Estimates from a network trained on simulations for materials that may not exist (not first-principles results)

According to ML-r²SCAN+rVV10 with HSE06 band edges, ferroelectric orthorhombic HfO2(110) covered by TiN(100) (remark: this method failed a lab check) has a barrier height ΦBn of 1.8 eV.